crystal, symmetry, method, colour CIELAB (L*)
monoclinic Co₆Ga₅, C2/m, ML-DFT (r2SCAN), 78.9
Mn4Ni7Sn6, Im-3m, ML-DFT (r2SCAN), 77.0
hexagonal BaPt₂In, P6₃/mmc, ML-DFT (r2SCAN), 73.6
orthorhombic ScTi₂Mn, Pmmm, ML-DFT (r2SCAN), 77.6
orthorhombic SrMgPdAl₂, Imm2, ML-DFT (r2SCAN), 84.3
Hf2Nb2C3, C2/m, ML-DFT (r2SCAN), 73.8
orthorhombic Ir₂Ga₃, Pbcn, ML-DFT (r2SCAN), 73.5
orthorhombic LaScIrGa, Amm2, ML-DFT (r2SCAN), 76.3
orthorhombic YAu₃, Pmmn, ML-DFT (r2SCAN), 81.5
tetragonal BaSr₁₂, I4/mmm, ML-DFT (r2SCAN), 88.8
CTc2, P63/mmc, ML-DFT (r2SCAN), 79.8
monoclinic Ti₂AuSi₃, P2₁/m, ML-DFT (r2SCAN), 76.7
cubic Zr₁₂MnIr₂Rh₁₅, Fm3̄m, ML-DFT (r2SCAN), 74.6
La4Ga2AgAu, Fm-3m, ML-DFT (r2SCAN), 80.7
tetragonal ScNi₂Ga, I4/mmm, ML-DFT (r2SCAN), 76.0
tetragonal Sc₂CuIn₈, P4/mmm, ML-DFT (r2SCAN), 85.8
Sr2GaPt4As3, P-4m2, ML-DFT (r2SCAN), 76.0
ZnSi6BiRu8, P4332, ML-DFT (r2SCAN), 73.5
YVIr3Pt3, P4/mmm, ML-DFT (r2SCAN), 84.1
AcRu2Si2, I4/mmm, ML-DFT (r2SCAN), 72.2
orthorhombic TiPtRhCu, Pmmm, ML-DFT (r2SCAN), 85.1
orthorhombic Ba₃Al₂Ge₃, Cmcm, ML-DFT (r2SCAN), 74.3
orthorhombic Mg₃Ga₄In₄, Immm, ML-DFT (r2SCAN), 91.6
tetragonal V₃Si₂, P4/mbm, ML-DFT (r2SCAN), 77.1
Gd4Zn, I4/m, ML-DFT (r2SCAN), 76.9
orthorhombic YRhV, Pnma, ML-DFT (r2SCAN), 77.5
tetragonal Al₃SrIn₄, P4/mmm, ML-DFT (r2SCAN), 88.5
tetragonal ScRhGa₄Al, P4/mmm, ML-DFT (r2SCAN), 79.5
orthorhombic ZnIn₂₁Co₃Ag₃Bi₂, Imm2, ML-DFT (r2SCAN), 87.7
monoclinic CoPd₂Te₄, C2/m, ML-DFT (r2SCAN), 82.4
rhombohedral Mg₄Ru₃Ga, R3̄m, ML-DFT (r2SCAN), 80.9
tetragonal Pt₂NiZn₅, I4/mmm, ML-DFT (r2SCAN), 81.2